Machine-learning estimates, not calculations

{"formula": "monoclinic hafnium oxide", "case": "As on the O site next to Fe on the Hf site", "xc": "ML-estimated HSE06", "remark": "shallow levels aren't counted", "(1+/1-) level relative to the valence band maximum [eV]": 2.76}
{"formula": "gallium nitride (GaN)", "case": "Ti on the Ga site next to the Be interstitial", "xc": "surrogate HSE06", "remark": "shallow levels aren't counted", "(2+/1+) level relative to the valence band maximum [eV]": 2.88}
{"formula": "beta-silicon nitride", "case": "P on the Si site next to Zr on the Si site", "xc": "estimated HSE06", "remark": "shallow levels aren't counted", "(1+/1-) level relative to the valence band maximum [eV]": 3.65}
{"formula": "diamond (carbon)", "case": "Ge-vacancy complex", "xc": "ML-predicted HSE06", "remark": "shallow levels aren't counted", "(1+/0) level relative to the valence band maximum [eV]": 0.3}
{"formula": "HZO (HfZrO₄)", "sg": "Pc, no. 7", "case": "Ta on the Hf site next to Zn on the Zr site, ordered alloy phase", "xc": "estimated HSE06", "remark": "shallow levels aren't counted", "(1+/0) level relative to the valence band maximum [eV]": 0.94}
{"formula": "monoclinic zirconia", "case": "Zn on the Zr site next to the H interstitial", "xc": "surrogate HSE06", "remark": "shallow levels aren't counted", "(1+/1-) level relative to the valence band maximum [eV]": 0.98}